amorphous Si94B6 oxynitride with 5% N was studied in ML-DFT (r2SCAN) (remark: a learned potential made the glass), where its static dielectric constant equals 3.9.
Within ML-DFT (r2SCAN), the (011) surface of CaWO4 in P2/c (from the bulk band edges) is found to have an ionization energy of 6.2 eV.